Surrogate-model predictions

Q: What does ML-estimated HSE06 give for Al on Mo's site next to F on S's site in bulk 2H-MoS2 (remark: shallow levels aren't counted)?
A: The transition level above valence band (-1/-2) is 0.68 eV.

Q: What does ML-estimated HSE06 give for the N interstitial as a nearest neighbour of the Nb_Ga substitutional defect in monoclinic Ga2O3 (remark: shallow levels aren't counted)?
A: The energy of the +3/+2 transition above the valence band top is 1.45 eV.

Q: What does ML-HSE06 give for C replacing an O atom paired with a Si vacancy in α-quartz SiO2 (remark: shallow levels aren't counted)?
A: The transition level for 0/-1 relative to the VBM is 4.58 eV.

Q: What does estimated HSE06 give for the Cl_O-K_Zr complex in m-ZrO2 (remark: shallow levels aren't counted)?
A: The (+4/+2) level measured from the valence band maximum is 0.63 eV.

Q: What does ML-predicted HSE06 give for the O monovacancy adjacent to the W-on-Hf substitution in polar orthorhombic HfO2 in Pca21 (remark: shallow levels aren't counted)?
A: The location of ε(+4/+3) above the valence band edge is 2.64 eV.

Q: What does ML-HSE06 give for the Cl_N-Cl_N pair in wurtzite AlN (remark: shallow levels aren't counted)?
A: The transition level above valence band (+1/0) is 4.82 eV.

Q: What does estimated hybrid DFT (HSE06) give for a complex of a vanadium interstitial and a F interstitial in diamond-cubic germanium in Fd-3m (remark: shallow levels aren't counted)?
A: The (1+/0) charge transition level above the VBM is 0.45 eV.

Q: What does estimated HSE06 give for a complex of a S atom occupying a C site and Sc replacing a C atom in 4H-SiC (remark: shallow levels aren't counted)?
A: The ε(0/-1) − E_V is 3.01 eV.

Q: What does estimated HSE06 give for the 1NN complex of a single Al atom replacing Zr with Li at a site normally held by Zr in HfZrO4 in Pc (an ordered alloy) (remark: shallow levels aren't counted)?
A: The location of ε(-1/-2) above the valence band edge is 1.41 eV.

Task: estimate the estimated HSE06 result for a Se_O substitution beside Ca at an Al site in α-Al2O3 (remark: shallow levels aren't counted).
Answer: +3/+2 ionization level above the VBM 0.9 eV

Q: What does ML-HSE06 give for the V_O-Na_i pair in hexagonal La2O3 (remark: shallow levels aren't counted)?
A: The transition level above valence band (+3/+2) is 3.58 eV.

Q: What does estimated HSE06 give for the Cl_As-F_As complex in cubic BAs in F-43m (remark: shallow levels aren't counted)?
A: The transition level above valence band (0/-1) is 1.54 eV.